Surrogate-model predictions:

Task: estimate the ML-DFT (r2SCAN) result for Li2SrNpF8 (C2).
Answer: Debye temperature ΘD based on the mean phonon frequency ⟨ω⟩ 521 K

Q: What does ML-DFT (r2SCAN) give for Nb3LuV6O24 (I4mm)?
A: The θD is 438 K.

Task: estimate the ML-DFT (r2SCAN) result for In5Ga5Ag2Se16 (P-42m).
Answer: max. piezo charge constant d (shear mode) 10 pC/N

Task: estimate the ML-DFT (r2SCAN) result for Na2CaPuO4 (P2/m).
Answer: density-of-states mass md* for holes 7 m0